# Approximate values from a learned model for possibly hypothetical materials

AuCuAl2Te4 (I-42m), copper monovacancy, in the growth limit that most favours this defect
functional: ML-r²SCAN+rVV10 with HSE06 band edges
remark: further charges may be stable
energy of defect formation with the Fermi level at the gap centre: -0.31 eV

interface of Sr0.5Pb0.5Hf0.75Ge0.25O3 with YInO3, coherently strained to (001)-oriented BaTiO3
functional: an ML model of a dielectric-dependent hybrid + spin-orbit coupling
remark: this method failed a lab check
conduction-band offset (YInO3 minus Sr0.5Pb0.5Hf0.75Ge0.25O3): 0.21 eV

amorphous Ge0.7In0.3O1.35N0.34 on 4H-SiC
functional: ML-r²SCAN with hybrid band edges
remark: a learned potential made the glass; this method failed a lab check
conduction band discontinuity (barrier for electrons): -1.30 eV

Sr2NF (Fd-3m), oxygen at the nitrogen position
functional: ML-HSE06
remark: further charges may be stable
ε(0/-1) − Ev: 2.29 eV

Ta2Ni on Si(110)
functional: ML-r²SCAN with HSE06 band edges
remark: this method failed a lab check
φBn: 0.49 eV

bilayer LiS
functional: ML-r²SCAN+rVV10
remark: this method failed a lab check
work of separation W_sep: 0.285 J m⁻²

CaAu2GeS4 (I222)
functional: ML-HSE06
estimated VBM–CBM gap: 1.83 eV

NaAl6Sb7S8Cl24 (P1)
functional: ML-r²SCAN+rVV10
estimated VBM–CBM gap: 2.67 eV

interface of β-Al0.25In0.5Ga1.25O3 with β-(Al0.375Ga0.625)2O3, coherently strained to (010)-oriented β-In0.25Ga1.75O3
functional: an ML model of a dielectric-dependent hybrid + spin-orbit coupling
remark: this method failed a lab check
conduction-band offset (β-Al0.75Ga1.25O3 minus β-Al0.25In0.5Ga1.25O3): 0.94 eV

Sr9Bi2Te6 (Cmc2_1), bismuth-on-tellurium antisite
functional: ML-HSE06
remark: further charges may be stable
ε(+1/0) − Ev: 0.05 eV

orthorhombic Ni3B(010) on top of monoclinic Nb2O5(110)
functional: ML-r²SCAN+rVV10 with HSE06 band edges
remark: this method failed a lab check
φBn: 0.71 eV

Sr2GeS4(103) (Immm), from the bulk band edges
functional: ML-HSE06
ionization potential: 6.02 eV

SmSnGe (P-6m2), (10-10) surface
functional: an ML model of the study of adsorption in HSE06 (starting from r²SCAN's structures)
HSE06 adsorption energy of H: -0.03 eV

Mg4BeSe5 (I-4)
functional: ML-r²SCAN+rVV10
estimated VBM–CBM gap: 3.45 eV

SrYKTe2Se (Cmcm), calculated at 300 K
functional: ML-r²SCAN+rVV10
isotopically pure lattice thermal conductivity: 1.81 W/mK

K3MgInSi6Sn4 (P21/m)
functional: ML-HSE06
estimated VBM–CBM gap: 0.98 eV